# Approximate values from a learned model for known or invented materials (not first-principles results)

ML-DFT (r2SCAN) predicts that CaLa5Zn6 [Cmmm, #65] has an elastic shear modulus of 25.3 GPa. ML-DFT (r2SCAN) gives Ta5CrIn5Ga2Ru4 [P4/mmm] an elastic shear modulus of 68 GPa. ML-DFT (r2SCAN) predicts that CuLi6PPtS5 [Cmc21, #36] has an elastic shear modulus of 24.6 GPa. ML-DFT (r2SCAN) gives Mg3Ni3V2 [Pmmm, #47] an elastic shear modulus of 51 GPa. ML-DFT (r2SCAN) gives Ba2Pd2Sn [Immm, #71] an elastic shear modulus of 17.5 GPa. ML-DFT (r2SCAN) predicts that Ca2Cu3Ga4 [Fmmm, #69] has an elastic shear modulus of 39.8 GPa. ML-r²SCAN+rVV10 predicts that C13H10ClNO3S [P-1, #2] has an elastic shear modulus of 5.4 GPa. ML-r²SCAN+U gives Hf2In2O7 [Fd-3m, #227] an elastic shear modulus of 81 GPa. ML-DFT (r2SCAN) predicts that PtSi3Y3 [C2/m, #12] has an elastic shear modulus of 68 GPa. ML-DFT (r2SCAN) gives C5Co2HgTa2Th2Y2 [I4mm, #107] an elastic shear modulus of 74 GPa. ML-DFT (r2SCAN) gives CMoN3Re5 [Cm, #8] an elastic shear modulus of 236 GPa. ML-DFT (PBEsol) predicts that GeMnMo [P4/nmm, #129] has an elastic shear modulus of 74 GPa. ML-r²SCAN+rVV10 predicts that Bi2Li3Sc [P-3m1, #164] has an elastic shear modulus of 32.9 GPa. ML-r²SCAN+rVV10 predicts that F26N6O6RuSb4Th [P1, #1] has an elastic shear modulus of 9.4 GPa. ML-r²SCAN+U gives AlMo3O6 [R-3, #148] an elastic shear modulus of 80 GPa. ML-DFT (r2SCAN) gives silver hexafluoroaluminate [Fm-3m, #225] an elastic shear modulus of 10.9 GPa.